Surrogate-model predictions

monoclinic HfO2 (P21/c), Re on Hf's site next to Si on Hf's site / ML-estimated HSE06 / E_b for Re_Hf× + Si_Hf′ → (Re_Hf-Si_Hf)′ (> 0 is attractive) 0.22 eV
4H-SiC (P63mc), Ag on Si's site next to Al on Si's site / surrogate HSE06 (remark: shallow levels aren't counted) / charge-state transition level (-2/-3) referenced to the VBM 2.03 eV
silicon, Ag–Ni complex (Ag_Si–Niᵢ) / surrogate HSE06 (remark: shallow levels aren't counted) / charge-state transition level (0/-1) referenced to the VBM 0.69 eV